Values estimated by a neural network (not simulated directly).

NbAlSi2Sb2 (P4mm, No. 99) was studied in ML-r2SCAN meta-GGA, where its bulk modulus B_0 equals 113 GPa.
the Bi2Te2S(0001)/Sb2Te3(0001) heterojunction was studied in ML-r2SCAN+rVV10 with HSE06 band edges, where its VBO (Bi2Te2S − Sb2Te3) equals -0.56 eV.
amorphous Al9Ge10Te81 (at.%) was studied in an ML model of a learned potential, where its ρ equals 5.35 g/cm^3.
Within ML-r2SCAN+rVV10, BiRbGeS4 (P21/c, No. 14) is found to have an effective mass of electrons of 0.61 m₀.